TiLa2IrO6(O2) in P2/m, at 300 K by ML-r²SCAN => monoisotopic lattice thermal conductivity 3.5 W m⁻¹ K⁻¹
1L-ZrNCl/ZrC(100) interface by ML-r2SCAN+rVV10 => unrelaxed separation energy per unit area 0.52 J/m²